Surrogate-model predictions

ML-estimated r2SCAN+rVV10 run on antifluorite K2Te (111) deposited on cubic BaSnO3 (110) finished: work of separation = 0.4 J/m²
ML-estimated r2SCAN+rVV10 run on P42/mnm RuO2(101) on P63/mmc NbSe2(0001) finished: work of separation = 0.45 J/m²
ML-estimated r2SCAN+rVV10 run on CsCl-type HoMg (100) deposited on orthorhombic Gd3GaO6 (110) (remark: this method failed a lab check: work of separation) finished: work of separation = 2.03 J/m²
ML-estimated r2SCAN+rVV10 run on monoclinic Ni3Sn4 (001) deposited on orthorhombic perovskite SrNbO3 (010) finished: work of separation = 1.74 J/m²
ML-estimated r2SCAN+rVV10 run on monoclinic ZrTe3 (001) deposited on rhombohedral PdCoO2 (01-15) finished: work of separation = 1.29 J/m²
ML-estimated r2SCAN+rVV10 run on cubic ScPt (110) deposited on monoclinic LaTaO4 (100) (remark: this method failed a lab check: work of separation) finished: work of separation = 1.42 J/m²
ML-estimated r2SCAN+rVV10 run on K (110) on C40-structured NbSi2 (0001) (remark: this method has passed no lab check, and failed one on pairs that react) finished: work of separation = 0.93 J/m²
ML-estimated r2SCAN+rVV10 run on NaCl-type TbN (100) deposited on rhombohedral Bi2Se3 (0001) finished: work of separation = 0.61 J/m²